Values estimated by a neural network for known or invented materials (not simulated directly).

a-Tm$_{0.5}$Zr$_{0.5}$O$_{1.07}$N$_{0.46}$ on a 1L-MoS$_2$ substrate; ML-r2SCAN with hybrid band edges (remark: a learned potential made the glass; this method failed a lab check; 4f levels left out); conduction band offset (barrier for electrons): 2.3 eV
a-Sn$_{0.9}$Y$_{0.1}$O$_{1.95}$ on a GaN substrate; ML-r2SCAN with hybrid band edges (remark: a learned potential made the glass; this method failed a lab check); conduction band offset (barrier for electrons): -1.0 eV
amorphous Ba0.6Tm0.4O1.2 on InGaAs2; ML-r2SCAN with hybrid band edges (remark: a learned potential made the glass; this method failed a lab check; 4f levels left out); conduction band offset (barrier for electrons): 2.1 eV
a-Ge$_{0.6}$Ta$_{0.4}$O$_{2.2}$ on a GaN substrate; ML-r2SCAN with hybrid band edges (remark: a learned potential made the glass; this method failed a lab check); conduction band offset (barrier for electrons): 1.5 eV
a-Nb$_{0.6}$Al$_{0.4}$O$_{2.1}$ on a 1L-MoSe$_2$ substrate; ML-r2SCAN with hybrid band edges (remark: a learned potential made the glass; this method failed a lab check); conduction band offset (barrier for electrons): 0.4 eV
a-Al$_{0.6}$Si$_{0.4}$O$_{1.7}$ on a GaAs substrate; ML-r2SCAN with hybrid band edges (remark: a learned potential made the glass; this method failed a lab check); conduction band offset (barrier for electrons): 3.1 eV
a-La$_{0.6}$Hf$_{0.4}$O$_{1.7}$ on an InAlAs$_2$ substrate; ML-r2SCAN with hybrid band edges (remark: a learned potential made the glass; this method failed a lab check); conduction band offset (barrier for electrons): 1.9 eV
a-Hf$_{0.7}$Zr$_{0.3}$O$_2$ on a 4H-SiC substrate; ML-r2SCAN with hybrid band edges (remark: a learned potential made the glass; this method failed a lab check); conduction band offset (barrier for electrons): 0.7 eV
a-Y$_{0.7}$La$_{0.3}$O$_{1.5}$ on a GaN substrate; ML-r2SCAN with hybrid band edges (remark: a learned potential made the glass; this method failed a lab check); conduction band offset (barrier for electrons): 1.5 eV
amorphous Mg0.5Ti0.5O1.29Zr0.14 on GaN; ML-r2SCAN with hybrid band edges (remark: a learned potential made the glass; this method failed a lab check); conduction band offset (barrier for electrons): 0.9 eV
a-Al$_{0.8}$Ga$_{0.2}$O$_{1.29}$N$_{0.14}$ on a 1L-MoTe$_2$ substrate; ML-r2SCAN with hybrid band edges (remark: a learned potential made the glass; this method failed a lab check); conduction band offset (barrier for electrons): 0.9 eV
a-Hf$_{0.6}$Sc$_{0.4}$O$_{1.8}$ on a GaN substrate; ML-r2SCAN with hybrid band edges (remark: a learned potential made the glass; this method failed a lab check); conduction band offset (barrier for electrons): 1.8 eV
a-Ta$_{0.9}$Nb$_{0.1}$O$_{2.5}$ on a 1L-WS$_2$ substrate; ML-r2SCAN with hybrid band edges (remark: a learned potential made the glass; this method failed a lab check); conduction band offset (barrier for electrons): 0.5 eV
a-Mg$_{0.8}$Sc$_{0.2}$O$_{0.94}$N$_{0.1}$ on a 4H-SiC substrate; ML-r2SCAN with hybrid band edges (remark: a learned potential made the glass; this method failed a lab check); conduction band offset (barrier for electrons): -0.2 eV
a-B$_{0.6}$La$_{0.4}$O$_{1.5}$ on a GaP substrate; ML-r2SCAN with hybrid band edges (remark: a learned potential made the glass; this method failed a lab check); conduction band offset (barrier for electrons): 2.4 eV
amorphous B0.6Nb0.4O1.9 on SiGe3; ML-r2SCAN with hybrid band edges (remark: a learned potential made the glass; this method failed a lab check); conduction band offset (barrier for electrons): 1.2 eV
a-Dy$_{0.6}$Hf$_{0.4}$O$_{1.7}$ on a 4H-SiC substrate; ML-r2SCAN with hybrid band edges (remark: a learned potential made the glass; this method failed a lab check; 4f levels left out); conduction band offset (barrier for electrons): 0.3 eV
a-Al$_{0.7}$Y$_{0.3}$O$_{1.5}$ on a 4H-SiC substrate; ML-r2SCAN with hybrid band edges (remark: a learned potential made the glass; this method failed a lab check); conduction band offset (barrier for electrons): 0.8 eV
amorphous Zn0.7Ti0.3O1.22N0.52 on GaN; ML-r2SCAN with hybrid band edges (remark: a learned potential made the glass; this method failed a lab check); conduction band offset (barrier for electrons): 0.7 eV
a-AlSmO$_3$ on a Ge substrate; ML-r2SCAN with hybrid band edges (remark: a learned potential made the glass; this method failed a lab check; 4f levels left out); conduction band offset (barrier for electrons): 2.8 eV
a-Cd$_{0.7}$Sm$_{0.3}$O$_{1.15}$ on a GaN substrate; ML-r2SCAN with hybrid band edges (remark: a learned potential made the glass; this method failed a lab check; 4f levels left out); conduction band offset (barrier for electrons): -1.2 eV
a-PbMgO$_3$ on a 4H-SiC substrate; ML-r2SCAN with hybrid band edges (remark: a learned potential made the glass; this method failed a lab check); conduction band offset (barrier for electrons): -0.8 eV
a-Ti$_{0.8}$Si$_{0.2}$O$_{1.71}$N$_{0.19}$ on a 1L-WS$_2$ substrate; ML-r2SCAN with hybrid band edges (remark: a learned potential made the glass; this method failed a lab check); conduction band offset (barrier for electrons): 0.2 eV
a-Si$_{0.8}$Ge$_{0.2}$O$_2$ on a 1L-MoS$_2$ substrate; ML-r2SCAN with hybrid band edges (remark: a learned potential made the glass; this method failed a lab check); conduction band offset (barrier for electrons): 2.6 eV